Estimated by a model fitted to DFT

* ZrO2, Co_int(+1), tetragonal: ML-r2SCAN migration barrier 2 eV